Surrogate-model predictions

crystal	method	remark	W_sep [J m-2]
Pnma CaSnO3(100) on Pm-3m KMgH3(110)	estimated r2SCAN+rVV10	-	2.3
tetragonal TaO2 (100)/hexagonal InGaO3 (0001) interface	estimated r2SCAN+rVV10	this method failed a lab check: work of separation	2
bcc Li (110)/anti-ThCr2Si2-type La2BiO2 (103) interface	estimated r2SCAN+rVV10	-	1.1
tetragonal Nb5Ge3 (110)/cubic Nb3Ge (110) interface	estimated r2SCAN+rVV10	-	4.5
δ-NbN (100)/orthorhombic K2Se3 (110) interface	estimated r2SCAN+rVV10	this method failed a lab check: work of separation	0.7
cubic YZn (100)/chalcopyrite CuInTe2 (103) interface	estimated r2SCAN+rVV10	this method failed a lab check: work of separation	2.3
trigonal CaCd2Sb2 (01-11)/rhombohedral NdAlO3 (10-14) interface	estimated r2SCAN+rVV10	-	0.7
tetragonal Co2B (211)/tetragonal TaO2 (110) interface	estimated r2SCAN+rVV10	-	2
cubic ScPt3 (110)/antiperovskite Ti3AlN (100) interface	estimated r2SCAN+rVV10	-	5
orthorhombic AgCu2PS4 (010)/orthorhombic MgTe2O5 (010) interface	estimated r2SCAN+rVV10	-	0.5
film of Al3Sc (111) on Mn5Si3-structured Ti5Si3 (10−10)	estimated r2SCAN+rVV10	this method has passed no lab check, and failed one on pairs that react	2.7
β′-NbRu (101)/tetragonal Nb3Si2 (110) interface	estimated r2SCAN+rVV10	-	4.5
rhombohedral RbLuSe2 (11-20)/fluorite ThO2 (111) interface	estimated r2SCAN+rVV10	-	0.7
tetragonal TiSb2 (101)/MAX-phase Ti2AlN (10-10) interface	estimated r2SCAN+rVV10	-	1.7
film of Tl (0001) on fluorite-structured NiSi2 (111)	estimated r2SCAN+rVV10	this method has passed no lab check, and failed one on pairs that react	1.2
hexagonal AlB2 (10-12)/cubic RbH (110) interface	estimated r2SCAN+rVV10	this method failed a lab check: work of separation	0.6